Output of a DFT surrogate for materials that may not exist.

With ML-r²SCAN+rVV10, we obtain for Mn₆SeSn₂Te₃ in C2/m a longitudinal sound speed of 3.45 km/s.
Calculations on Pt₃RhSr₄ in Pmm2 with ML-r²SCAN yield a universal anisotropy index of 0.35.
With ML-r²SCAN+rVV10, we obtain for BaCaCuTe₃ in Cmcm a colour CIELAB (L*) of 44.9.
With ML-r²SCAN, we obtain for BiCoPd in P-4m2 a reflectance (450 nm) of 55.3 %.